Surrogate-model predictions

ML-r2SCAN+rVV10 predicts that bilayer BrAsSe (remark: this method failed a lab check) has a W_sep of 0.26 J m-2. ML-r2SCAN with hybrid band edges predicts that a-Al0.9Ba0.1O1.45/4H-SiC (remark: a learned potential made the glass; this method failed a lab check) has a conduction band lineup (Al0.9Ba0.1O1.45 measured from 4H-SiC) of 1.0 eV. ML-r²SCAN gives a-HfO2 covered by crystalline Ni3TaC4 (remark: a learned potential made the glass; this method failed a lab check) an effective workfunction Φ_eff of 4.4 eV. ML-r2SCAN+rVV10 predicts that trigonal Bi4As2S3 (P-3m1, no. 164) has a shear modulus of elasticity of 24 GPa. ML-r²SCAN predicts that Co-Fe-Hf metallic glass (29 at.% Fe and 12 at.% Hf, balance Co) (remark: a learned potential made the glass) has a mass density (ρ) of 9.7 g cm⁻³. ML-r²SCAN predicts that Zr and Ir on each other's sites in La7Ir12Zr12 (R-3m) (charge: 0) has a formation energy of a close antisite pair of 1.8 eV. ML-r2SCAN with HSE06's shift gives amorphous Ga24Se63S13 (remark: a learned potential made the glass; this method failed a lab check) a predicted Tauc gap energy ET of 1.4 eV. ML-r2SCAN with HSE06's shift predicts that a-La33.5Hf4.9Zr2.5O47.3N11.8 (remark: a learned potential made the glass; this method failed a lab check) has a predicted Tauc gap energy ET of 3.3 eV. ML-r2SCAN+rVV10 gives cubic ZnPt3(221) (Pm-3m, no. 221) a work function Φ of 5.1 eV. an ML model of a learned potential gives amorphous aluminum magnesium titanium oxide (Al0.59Mg0.32Ti0.09O1.385) a mass density (ρ) of 3.0 g cm⁻³. ML-RPBE gives monoclinic Ni16B3(10-1) (C2/c, no. 15) a work function Φ of 4.5 eV. ML-r2SCAN+U+rVV10 gives K2Co5O10 (P-3m1) a ΔHf of -1.2 eV per atom. ML-r2SCAN with HSE06's shift predicts that a-S-Te-Ga (29 at.% Te and 19 at.% Ga, balance S) (remark: a learned potential made the glass; this method failed a lab check) has a predicted Tauc gap energy ET of 0.8 eV. ML-HSE06 gives V_As in tetragonal BeSiAs2 (I-42d, no. 122) (remark: further charges may be stable) a (0/-) defect level above the top of the valence band of 1.2 eV. ML-r2SCAN, quasi-harmonic to first order gives cubic ScTaCrAu (F-43m, no. 216) a mean linear thermal expansion coefficient at room temperature from r2SCAN of 10 ×10⁻⁶ K⁻¹. ML-r²SCAN predicts that neutral V_N in orthorhombic NaAl2N4 (Pnma, no. 62) (in the nitrogen-rich limit) has a formation energy of -0.6 eV.